Estimates for ideal, clean interfaces

[surrogate r²SCAN+rVV10] P3121 BaZnO2(01-12) on C2/m Ga2O3(100): separation work = 1.38 J/m2
[surrogate r²SCAN+rVV10] Fm-3m Al(100) on Fm-3m Co2MnSi(211): separation work = 3.48 J/m2
[surrogate r²SCAN+rVV10] Im-3m Ra(110) on P63/mmc Tm(10-11): separation work = 1.2 J/m2
[surrogate r²SCAN+rVV10] Ti3InN(100) on a ThNi2(10-11) substrate: separation work = 3.06 J/m2
[surrogate r²SCAN+rVV10] MoP(10-10) on a Ca3SiO(001) substrate (remark: this method failed a lab check: work of separation): separation work = 1.75 J/m2
[surrogate r²SCAN+rVV10] PdS(101) on a MgF2(110) substrate: separation work = 0.56 J/m2
[surrogate r²SCAN+rVV10] Pd2B(010) on a TaSb2(001) substrate: separation work = 2.89 J/m2
[surrogate r²SCAN+rVV10] hexagonal CdS(0001)A on a Nd2O2S(0001) substrate: separation work = 0.7 J/m2
[surrogate r²SCAN+rVV10] V3B2(110) on a BiI3(01-12) substrate (remark: this method failed a lab check: work of separation): separation work = 2.62 J/m2
[surrogate r²SCAN+rVV10] δ-NbN(100) on a RuSb2(110) substrate (remark: this method failed a lab check: work of separation): separation work = 1.15 J/m2
[surrogate r²SCAN+rVV10] Ta6S(100) on a HfB12(110) substrate: separation work = 4.91 J/m2
[surrogate r²SCAN+rVV10] La(001) on a B-ended VB2(0001) substrate (remark: this method has passed no lab check, and failed one on pairs that react): ideal work of separation (W_sep) = 4.02 J/m2
[surrogate r²SCAN+rVV10] P42/mnm MoO2(001) on R-3c Fe2O3(10-11) (remark: this method failed a lab check: work of separation): separation work = 2.12 J/m2
[surrogate r²SCAN+rVV10] NbB(010) on a PdS(001) substrate (remark: this method failed a lab check: work of separation): separation work = 4.05 J/m2
[surrogate r²SCAN+rVV10] Fd-3m YNi2(110) on Fm-3m ScSb(100): separation work = 2.32 J/m2
[surrogate r²SCAN+rVV10] InP(100) on a SnSe(010) (Cmcm) substrate: separation work = 0.55 J/m2